# Learned estimates of DFT results for possibly hypothetical materials (not simulated directly)

Al in Pt at 700 K / ML-r2SCAN / grain boundary segregation free energy: 0.0 eV
nickel in gold at 600 K / ML-r2SCAN / grain boundary segregation free energy: -0.2 eV